Estimated by a model fitted to DFT

- TaSe₃(001) (P2₁/m) on top of WC(101̄0) (P6̄m2): ML-predicted r2SCAN+rVV10 ideal work of separation 1.05 J/m2